- C₂₈H₃₄N₈O₄Se₂ in #2: ML-r2SCAN+rVV10 shifted to the HSE06 gap n at 589 nm 1.91
- LaSnSb2 in P4/nmm: ML-r2SCAN+rVV10 reflectivity at 550 nm 54.2 %
- Ca6AlP5 in P2/c: ML-r2SCAN band gap Eg neglecting spin-orbit coupling (r2SCAN) 1.50 eV
- BaSrHfNbO₆ in #216: ML-r2SCAN interband imaginary permittivity ε″ at 3 eV 0.193